Approximate values from a learned model for materials that may not exist (not first-principles results):

| compound | symmetry | functional | ⟨ε2^inter⟩ (800–2500 nm) |
|---|---|---|---|
| PdInCu₆ | Fmmm | ML-r2SCAN | 27.0 |